To the reader: each result here is what a machine-learned model estimates the named functional would give, not a calculation or measurement. Some random noise has been added.

With exchange and correlation described by ML-HSE06, the complex binding energy (sum of the two neutral formation energies minus that of the neutral pair) for Ge containing one Sn atom in place of a host Ge atom and an extra Au atom between lattice sites as nearest neighbours is 0.2 eV.
As for ScGe on Si(001) with H at an interstitial site at the interface (remark: an idealized interface), the dopant segregation energy (positive if the dopant prefers the semiconductor interior to every interface site) with ML-r2SCAN comes out at about -1.3 eV.
The defect binding energy (pair and separate parts all uncharged, positive means bound) obtained with ML-HSE06 for SiGe containing H at an interstitial site and one Sc atom in place of a host Si atom as nearest neighbours is 1.99 eV.
ML-r2SCAN puts the relaxed work of separation (impurity left on the energetically preferred surface) for Ni(001) in contact with rock salt-type TaN(001) across an interface containing 10.4 atoms of F per square nanometre (remark: not checked against measurements) at about 0.1 J/m².
Entry for one Si atom in place of a host S atom and H occupying one S site side by side in bulk 2H-MoS2: ML-HSE06 pair dissociation energy (energy needed to split the neutral pair into isolated neutral defects) = 0.52 eV.
Density functional theory with ML-r2SCAN+rVV10 puts the relaxed film-substrate work of separation for Cu(111) on MoB2(10-14) (rhombohedral MoB2 structure) with Cl at a dose of 5.7e14 cm^-2 where the two meet (remark: this method has passed no lab check, and failed one on pairs that react) at 0.8 J/m².
The ML-r2SCAN data give the segregation energy (best interface site versus semiconductor bulk, negative values favour pile-up) for one Ru atom in an interstitial position at the plane of contact between La2Ni3 and Si(110) (remark: an idealized interface) as about -2.2 eV.
For an interstitial S atom paired with one Al atom in an interstitial position at nearest-neighbour distance in bixbyite In2O3 (remark: all defects neutral), ML-HSE06 gives the pair binding energy as 2.33 eV.
Next is the CuAu(101)/rock salt-type TaN(110) junction incorporating 6.1e14 O atoms per square centimetre (remark: not checked against measurements), where ML-r2SCAN puts the relaxed film-substrate work of separation at 0.35 J/m².
Property: binding energy; system: a complex of substitutional Li on the Si site and Ag on a host lattice site at nearest-neighbour separation in Si (Fd-3m) (remark: all defects neutral); ML-HSE06 value: about 1.8 eV.
The neutral complex binding energy obtained with ML-HSE06 for the 1NN complex of substitutional B on the Mo site with a single Mo vacancy in bulk 2H-MoS2 is 1.1 eV.
The ML-HSE06 data give the binding energy (drop in energy from two distant neutral defects to one neutral pair) for the nearest-neighbour pair of substitutional Te on the O site and the Br_O substitutional defect in litharge-type SnO as about 0.3 eV.
Based on ML-r2SCAN, the interface segregation energy (referenced to the dopant inside the semiconductor, negative if the best interface site attracts it) for an interstitial W atom at an interface site in the MgGa2 (relaxed from COD 1523559)/Ge(001) stack (remark: an idealized interface) is estimated at about -2.8 eV.
For the pair binding strength (energy by which the neutral pair lies below its separate neutral constituents) of a single Co interstitial as a nearest neighbour of Na substituting for Ge in Ge, ML-HSE06 yields 2.2 eV.
For B at a site normally held by Ge at the buried interface of Ru-covered Ge(110) (remark: an idealized interface), the ML-r2SCAN segregation energy per dopant atom is -1.3 eV.
Result for the Ir(111)/KCl(001) (rock salt structure) boundary decorated with 1.1e15 atoms/cm² of O (remark: this method failed a lab check: a work of adhesion's change between two substrates), ML-r2SCAN+rVV10 level, relaxed separation work (lower of the values for leaving the impurity on the film or on the substrate): 0.4 J/m2.
ML-r2SCAN+rVV10 puts the work of separation after relaxation for Ag(001) on rutile-type SnO2(101) with Cl at a coverage of 0.35 ML trapped beneath the film (remark: this method failed a lab check: a work of adhesion's change between two substrates) at 0.9 J/m².
